# Surrogate-model predictions for real and hypothetical materials

[ML-r2SCAN meta-GGA] BaFePtAs2 (Cmmm): Curie Weiss temperature = -756 K
[ML-r2SCAN meta-GGA] orthorhombic Y3RhV2OIn2 (Amm2): elastic constant (C33) = 152 GPa
[ML-r2SCAN+rVV10] orthorhombic La5P8Ru4S3 (Pmc2_1): size of the spin polarisation at Fermi level = 3 %
[ML-r2SCAN meta-GGA] monoclinic InAlSe3S2 (Cc), at 300 K: lattice thermal conductivity in 100 nm grains = 1.2 W/(m K)